| compound | space group | functional | bulk modulus B [GPa] |
|---|---|---|---|
| Ca18Bi3Sb9Te4As2 | F-43m | ML-r2SCAN+rVV10 | 39 |
| MnCr5Se8 | F-43m | ML-r²SCAN | 77 |
| PbGe4O10 | Pnnm | ML-r²SCAN | 222 |
| Ba2Au3CuGa4 | P-4m2 | ML-r²SCAN | 66 |
| Eu2Ni7GaP3 | I-4m2 | ML-r²SCAN | 135 |
| scheelite-type KReO4 | - | ML-r²SCAN | 24 |
| Si6CuAl5 | Cmmm | ML-r²SCAN | 93 |
| SrSm2O4 | C2/c | ML-r²SCAN | 110 |
| AgMgPdPt | F-43m | ML-r²SCAN | 142 |
| HfPt2Ag | P4/mmm | ML-r²SCAN | 188 |
| GeNi5Rh4 | P4/mmm | ML-r²SCAN | 221 |
| V4RhIr | F-43m | ML-r²SCAN | 260 |
| Cs2PdAs2 | Cmcm | ML-r2SCAN+rVV10 | 22 |
| Pd4Cu3Sn | P4/mmm | ML-r²SCAN | 167 |
| Sc4PtSr2Zn | R-3m | ML-r²SCAN | 41 |
| Cr6Ge2Rh9C4 | R3m | ML-r²SCAN | 215 |
| CeScC | P4/nmm | ML-r²SCAN | 67 |
| Ge6AlZn | I4/mmm | ML-r²SCAN | 69 |
| CuMnMoO6 | P42nm | ML-r2SCAN+U | 198 |
| Al3CrMo6Ir7N19 | C2/m | ML-r²SCAN | 299 |
| LaYMn2Fe2 | P-6m2 | ML-r²SCAN | 60 |
| Ba3Cu2In2Ge4 | P-3m1 | ML-r²SCAN | 47 |
| NiCd2Al6 | P-62m | ML-r²SCAN | 84 |
| Zr6TaFeCo3Pt | I4/mmm | ML-r²SCAN | 139 |
| C13H17NTi | P21 | ML-r2SCAN+rVV10 | 12 |
| Sr4GeP2Pd12Pb | R-3m | ML-r²SCAN | 96 |
| Ba2Sr3Ti3Ga6Pd5 | P4/nmm | ML-r²SCAN | 46 |
| Nb3Ru5B2 | P4/mbm | ML-r²SCAN | 287 |
| La4ZrO3 | Cmmm | ML-r²SCAN | 90 |
| YBi2InO6 | P21/c | ML-r²SCAN | 134 |
| Ac8Ti | I4/mmm | ML-r²SCAN | 24 |
| InTiF3 | C2/m | ML-r2SCAN+U+rVV10 | 23 |